# A fitted model's guesses for known or invented materials

Ta₃Be₈Nb₉Cr₄C₄ [F222, #22] was studied in ML-DFT-r2SCAN, where its resistivity ρ at 300 K equals 93 uOhm cm.
Within ML-DFT-r2SCAN, CoNbO₃ [Pm3̄m, #221] is found to have a resistivity ρ at 300 K of 44.1 uOhm cm.
Within ML-DFT-r2SCAN, Mg₂ZnAg₃ [P6₃/mmc, #194] is found to have a resistivity ρ at 300 K of 7.1 uOhm cm.
Within ML-DFT-r2SCAN, Mn6Cr2Ge3W [Fm-3m] is found to have a resistivity ρ at 300 K of 63 uOhm cm.
Within ML-DFT-r2SCAN, La₇In₃Si₂₁Pt₂ [P3̄m1, #164] is found to have a resistivity ρ at 300 K of 44.5 uOhm cm.
SrSc₂CuSn₄Rh [Cmcm, #63] was studied in ML-PBEsol + SOC, where its resistivity ρ at 300 K equals 40.0 uOhm cm.
Zr₃ZnO [Pm3̄m, #221] was studied in ML-DFT-PBEsol, where its resistivity ρ at 300 K equals 61 uOhm cm.
Ta12TlC7 [R32] was studied in ML-DFT-r2SCAN, where its resistivity ρ at 300 K equals 61 uOhm cm.
Within ML-DFT-PBEsol, MnCu₄In [P6₃mc, #186] is found to have a resistivity ρ at 300 K of 16.9 uOhm cm.
Within ML-DFT-r2SCAN, RbLiTaMoO6 [R3m] is found to have a resistivity ρ at 300 K of 34.6 uOhm cm.
Fe₃Sn [I4/mmm, #139] was studied in ML-DFT-r2SCAN, where its resistivity ρ at 300 K equals 14.7 uOhm cm.
Within ML-DFT-r2SCAN, ZrPtP [P6̄m2, #187] is found to have a resistivity ρ at 300 K of 60 uOhm cm.
Within ML-DFT-r2SCAN, CuBi₂ [Pa3̄, #205] is found to have a resistivity ρ at 300 K of 30.0 uOhm cm.
Within ML-DFT-r2SCAN, CaLaAg2As4 [P1] is found to have a resistivity ρ at 300 K of 55 uOhm cm.
Within ML-DFT-r2SCAN, ScGaGe [P6₃/mmc, #194] is found to have a resistivity ρ at 300 K of 37.0 uOhm cm.
Y₄Mg₂InN₄ [I4₁md, #109] was studied in ML-DFT-r2SCAN, where its resistivity ρ at 300 K equals 27.5 uOhm cm.
Ru3Ag [Pm-3m] was studied in ML-DFT-r2SCAN, where its resistivity ρ at 300 K equals 12.1 uOhm cm.
Within ML-DFT-PBEsol, YbCoIn₅ [P4/mmm, #123] is found to have a resistivity ρ at 300 K of 13.1 uOhm cm.
Within ML-DFT-r2SCAN, La3Ce3MgGaSi [C2/m] is found to have a resistivity ρ at 300 K of 191 uOhm cm.
Within ML-DFT-r2SCAN, Ni₂MnSe₃ [P2₁/m, #11] is found to have a resistivity ρ at 300 K of 85 uOhm cm.
Mo₄Li₂C [Fd3̄m, #227] was studied in ML-DFT-r2SCAN, where its resistivity ρ at 300 K equals 38.2 uOhm cm.
Sc₃HfN₃ [I4̄3m, #217] was studied in ML-DFT-r2SCAN, where its resistivity ρ at 300 K equals 53 uOhm cm.
Within ML-DFT-r2SCAN, PdScB₄ [P6/mmm, #191] is found to have a resistivity ρ at 300 K of 21.0 uOhm cm.
Within ML-DFT-r2SCAN, V₆MnFe [P4/mmm, #123] is found to have a resistivity ρ at 300 K of 15.6 uOhm cm.
Bi₃Te₂ [R3̄m, #166] was studied in ML-DFT-PBEsol, where its resistivity ρ at 300 K equals 48 uOhm cm.
Within ML-DFT-PBEsol, Ag₃SiNb₂ [P6₃/mmc, #194] is found to have a resistivity ρ at 300 K of 28.8 uOhm cm.
Within ML-DFT-r2SCAN, Hf₄Co₇Si₆ [Im3̄m, #229] is found to have a resistivity ρ at 300 K of 87 uOhm cm.
Sr₃Pt₂In₃ [C2/m, #12] was studied in ML-DFT-PBEsol, where its resistivity ρ at 300 K equals 34.7 uOhm cm.
YRhAgSi [Cmcm, #63] was studied in ML-DFT-r2SCAN, where its resistivity ρ at 300 K equals 29.8 uOhm cm.
YbAuMg [P63mc] was studied in ML-DFT-r2SCAN, where its resistivity ρ at 300 K equals 17.5 uOhm cm.
La₃Cu₉In₂ [Immm, #71] was studied in ML-DFT-PBEsol, where its resistivity ρ at 300 K equals 51 uOhm cm.
Within ML-DFT-PBEsol, YV₃N₄ [Pm3̄m, #221] is found to have a resistivity ρ at 300 K of 73 uOhm cm.